Machine-learning estimates, not calculations

| crystal | method | remark | work of separation [J/m²] |
|---|---|---|---|
| MgSc₂S₄(100) on top of WO₃(001) | ML-r2SCAN+rVV10 | - | 1.09 |
| Ir(111) on top of monoclinic HfO₂(111) | ML-r2SCAN+rVV10 | this method failed a lab check: work of separation | 1.44 |